Estimated by a model fitted to DFT

## bixbyite In2O3 [Ia-3], nearest-neighbor pair of a N_i interstitial and Mo at an In site
ML-predicted HSE06 results
binding energy (positive if they attract) (Mo_In(+2) + N_i(0) → Mo_In–N_i(+2)): 1.64 eV

## zinc-blende CdTe [F-43m], In_Cd-O_i complex
ML-HSE06 results
neutral binding energy: 0.12 eV

## ZrO2, -6 state of Zn_Zr bound to a nearest-neighbour Zr vacancy, monoclinic
surrogate r2SCAN results
migration enthalpy: 2.07 eV

## SiC [F-43m], interstitial Cr atom with charge +3, 3C
surrogate r2SCAN results
diffusion barrier: 3.2 eV

## bulk 2H-MoS2, nearest-neighbor pair of a F_i interstitial and a carbon interstitial
ML-predicted HSE06 results
binding energy of the -1 complex: 0.7 eV

## InGaZnO4 [P2/m], Be_Zn-V_In pair, an ordered alloy
ML-estimated HSE06 results
binding energy for Be_Zn(0) + v_In(-2) → Be_Zn–v_In(-2): 0.25 eV

## monoclinic HfO2 [P21/c], nearest-neighbor pair of a Mg_Hf substitution and an Ag atom occupying a Hf site
surrogate HSE06 results
remark: shallow levels aren't counted
depth of the -1/-2 level below the CBM: 4.04 eV

## diamond-cubic Ge, Cl interstitial directly beside the B_Ge substitutional defect
estimated HSE06 results
E_B (neutral): 1.3 eV

## rutile TiO2, nearest-neighbor pair of a tungsten atom occupying a titanium site and a silicon atom occupying a titanium site
estimated HSE06 results
energy gain upon Si_Ti(0) + W_Ti(-1) → Si_Ti–W_Ti(-1): 0.01 eV

## wurtzite AlN, V_Al-Fe_i complex
estimated HSE06 results
remark: shallow levels aren't counted
-1/-2 thermodynamic level (from VBM): 3.19 eV

## bulk 2H-WSe2, Be substituting for W paired with In at a site normally held by W at nearest-neighbour distance
surrogate HSE06 results
remark: shallow levels aren't counted
transition level above valence band (-2/-3): 1.33 eV

## tetragonal SrTiO3, nearest-neighbor pair of interstitial K and a S atom occupying an O site
ML-HSE06 results
binding energy (positive if they attract) (S_O(0) + K_i(+1) → S_O–K_i(+1)): -0.06 eV

## fluorite CaF2, F at an interstitial site adjacent to the N_i defect
surrogate HSE06 results
remark: shallow levels aren't counted
thermodynamic 0/-1 level above the valence band: 4.61 eV

## wurtzite ZnO, Sc at a site normally held by Zn adjacent to substitutional Al on the Zn site
surrogate HSE06 results
pair binding energy for a Fermi level at the valence band's top: -0.45 eV

## tungstenite (WS2) [P63/mmc], complex of Hf on the W sublattice and As occupying one S site at nearest-neighbour separation
estimated HSE06 results
stabilization energy of the pair in As_S(-1) + Hf_W(-1) → As_S–Hf_W(-2): -0.37 eV

## cubic GaAs, Be in place of one Ga atom next to an I_As substitution
ML-HSE06 results
equilibrium binding energy at the conduction band's bottom: 0.71 eV

## β-Si3N4, Fe on Si's site next to interstitial H
ML-predicted HSE06 results
energy gain upon Fe_Si(-2) + H_i(-1) → Fe_Si–H_i(-3): -0.56 eV

## alpha-quartz SiO2 [P3221], interstitial Li next to an O interstitial
ML-predicted HSE06 results
equilibrium binding energy at the conduction band's bottom: 1.01 eV

## HfZrO4 [Pc], nearest-neighbor pair of substitutional Si on the O sublattice and P substituting for Hf, an ordered alloy
ML-estimated HSE06 results
remark: shallow levels aren't counted
thermodynamic charge transition level (+5/+3) from the valence band: 2.63 eV

## cubic Y2O3, N in place of one O atom next to Ti at an Y site
ML-estimated HSE06 results
complex binding energy, N_O(0) + Ti_Y(+1) → N_O–Ti_Y(+1): 0.56 eV

## diamond cubic Si, nearest-neighbor pair of a manganese interstitial and a Cl_i interstitial
ML-estimated HSE06 results
remark: shallow levels aren't counted
ε(+1/0) − E_V: 0.75 eV

## θ-Al2O3 [C2/m], Mg on Al's site next to Sn on Al's site
estimated HSE06 results
binding energy in the neutral charge state: 5.28 eV

## rock-salt MgO, Ba on Mg's site next to Hf on Mg's site
ML-estimated HSE06 results
remark: shallow levels aren't counted
distance of the +1/0 level below the conduction band: 0.87 eV

## zinc-blende GaP, Ag_Ga-Al_Ga complex
ML-HSE06 results
binding energy of the complex formed via Ag_Ga(-2) + Al_Ga(0) → Ag_Ga–Al_Ga(-2): 0.04 eV